Surrogate-model predictions

estimated r2SCAN+rVV10 run on NbSe₂(0001) (P6₃/mmc)/Cu₂GeTe₃(101) (Imm2) junction finished: interface separation energy = 0.6 J/m2
estimated r2SCAN+rVV10 run on Ru₂Si(010) (Pnma)/CdTe(110) (F4̄3m) junction (remark: this method failed a lab check: work of separation) finished: interface separation energy = 1.49 J/m2
estimated r2SCAN+rVV10 run on NiSi₂(110) (Fm3̄m)/TiAl₃(112) (I4/mmm) junction finished: interface separation energy = 2.58 J/m2
estimated r2SCAN+rVV10 run on Fm-3m NiSi2(111) on P6/mmm SrAg5(0001) finished: interface separation energy = 2.04 J/m2
estimated r2SCAN+rVV10 run on Ru(0001) (P6₃/mmc)/Na(100) (Im3̄m) junction finished: interface separation energy = 1.51 J/m2
estimated r2SCAN+rVV10 run on NiSb₂(101) (Pnnm)/ZnCl₂(110) (Pna2₁) junction (remark: this method failed a lab check: work of separation) finished: interface separation energy = 0.45 J/m2
estimated r2SCAN+rVV10 run on TaNi₂(110) (I4/mmm)/FeNi₃(111) (Pm3̄m) junction finished: interface separation energy = 5.27 J/m2
estimated r2SCAN+rVV10 run on Fm-3m RbBr(110) on I-42d MgSiAs2(110) finished: interface separation energy = 0.34 J/m2
estimated r2SCAN+rVV10 run on Mn₂Au(001) (I4/mmm)/Sr₃SiO(010) (Pnma) junction (remark: this method failed a lab check: work of separation) finished: interface separation energy = 1.21 J/m2
estimated r2SCAN+rVV10 run on MgTa₂O₆(101) (P4₂/mnm)/ZnWO₄(010) (P2/c) junction finished: interface separation energy = 0.89 J/m2
estimated r2SCAN+rVV10 run on IrSi(010) (Pnma)/Mg(0001) (P6₃/mmc) junction finished: interface separation energy = 2.93 J/m2
estimated r2SCAN+rVV10 run on ZrPtGe(100) (Pnma)/Au₂O₃(110) (Fdd2) junction (remark: this method failed a lab check: work of separation) finished: interface separation energy = 6.43 J/m2